Estimates, from a fitted model

ML-estimated band gap [eV]:
Rb0.25Na0.75CaF3 is 10.7
InNaSe4Si is 2.7
CaInMg2N3 is 2.3
AuC4N4Rb (I4_1/a, #88) is 4.4
Mg0.99Cd2.01P2 is 1.3
BrClZn is 5.4
I3Nd3O6W is 2.7
BaF10Hg3Nb is 3.6
Bi3GeS7Sb is 1.2
NiSiO3 is 4.7
H2MgO8Te2 is 3.8
Bi2O2Sb is 0.8
K0.06Na0.94CoO2 (R-3m, #166) is 1.8
BaLi2Nb2Se11 is 1.3
LaMg0.19S5VZn0.81 is 1.4
Ba4Cr3F19Zn is 4.2
Na0.4AlCu0.6Se2 is 2.6
Bi3.2La0.8Ti3O12 is 3.6
H3O6RbS2 is 6.6
La8Se15Tb2 is 1.4
Bi1.4La0.6O3 is 2.7
SrPr2ZnO5 is 4.4
GeTe0.6Se1.4 is 1.5
BaBr6FeLi is 2.3